At the ML-r²SCAN level, a neutral missing Ba atom in BaGa3Ag3Sb2Pd9 in Pmc21, orthorhombic (Ba-rich regime) shows an energy of formation of 3.57 eV. According to ML-GW (G₀W₀@r2SCAN), Al2ZnGeN4 in I4mm, tetragonal has a predicted energy gap of 4.08 eV.